Properties predicted by machine learning for known or invented materials (not first-principles results):

crystal; symmetry; theory; εs
NaBiS₂; Cmme; ML-r²SCAN and r²SCAN+rVV10; 90